Calculated results with some random noise added

Formula  System  Theory  Remark  Binding energy associated with In_Hf(0) + Si_Hf(+1) → In_Hf–Si_Hf(+1) [eV]
m-HfO2  Si_Hf substitutional defect paired with In substituting for Hf at nearest-neighbour distance  approximate HSE06  the host may rearrange around In_Hf–Si_Hf(+1)  0.67